# A fitted model's guesses for materials that may not exist (not first-principles results)

1. In0.9375Ga0.0625P/In0.875Ga0.125As0.3125P0.6875 on GaAs(001): ML-HSE06 with spin–orbit coupling (remark: this method failed a lab check) valence band offset (In0.9375Ga0.0625P relative to In0.875Ga0.125As0.3125P0.6875) -0.2 eV
2. Y2MgZn4Ga3 (P-4m2), Ga and Mg on each other's sites, charge: 0: ML-DFT-r2SCAN formation energy of a close antisite pair 0.0 eV
3. AlB2-type terbium diboride: ML-DFT-r2SCAN direction-averaged coefficient of linear thermal expansion (CLTE) at 300 K 7 10⁻⁶/K
4. ordered Mg0.75Zn0.25Se (#215), substitutional In impurity at the Zn site (In_Zn), in the growth that favours it most: ML-r2SCAN+rVV10 with HSE06 band edges (remark: further charges may be stable) formation energy (E_F = E_g/2) -0.2 eV